VCrAgBi2Se3S4 (Pmn21) by ML-HSE06 => estimated band gap 0.66 eV
Ti8CaSr7O24 (Pm-3m) by ML-HSE06 => estimated band gap 3.43 eV
C11H12N4 (P-1) by ML-HSE06 => estimated band gap 3.81 eV
Ta2Ca3O8 (I41/a) by ML-DD-RSH-CAM with spin-orbit coupling => estimated band gap 7.33 eV
Ba6Rb2Sb5HO (I4/mcm) by ML-HSE06 => estimated band gap 1.43 eV
Zr3Hf3N8 (Cmcm) by ML-HSE06 => estimated band gap 0.71 eV
Mo2Eu3Li3O12 (Ia-3d) by ML-HSE06 => estimated band gap 3.02 eV
BaPuAg10I2O14F (P1) by ML-HSE06 => estimated band gap 1.21 eV
AlAuCl8 (P-1) by ML-G0W0 with spin-orbit coupling => estimated band gap 3.67 eV
NbV2Se2 (I4/mmm) by ML-HSE06 => estimated band gap 0.00 eV
SrSi2As19Pb (P-62m) by ML-HSE06 => estimated band gap 0.00 eV
Au3Cu3Ca2 (Immm) by ML-HSE06 => estimated band gap 0.00 eV